formula, space group, functional, result
Y4NaS2, No. 57, ML-r2SCAN+rVV10, ρλ product along the best axis 28.4 ×10⁻¹⁶ Ω m²
ErZrO3, No. 5, ML-DFT-r2SCAN, "largest thin-film piezoelectric coefficient e31,f 0.59 C m⁻²"
AlScV2O8, I-4m2, ML-DFT-r2SCAN, density ρ 3.78 g/cc
Sr2ScSbN, No. 123, ML-DFT-r2SCAN, perceptual lightness L* 58.0
Ta4Co2Zr, Fd-3m, ML-DFT-r2SCAN, spin polarisation of the current 7 %
Tl3BiBr6, No. 14, ML-r2SCAN+U+rVV10 shifted to the HSE06 gap, "ideal solar cell efficiency η (thickness L = 0.5 μm, direct absorption) 2.4 %"
Al6GaSiB4P4, R-3m, ML-DFT-r2SCAN, imaginary part of the interband dielectric function at 5 eV 13.5
Y4Fe5Ni5Ru6, No. 72, ML-DFT-r2SCAN, imaginary part of the interband dielectric function at 1 eV 45.6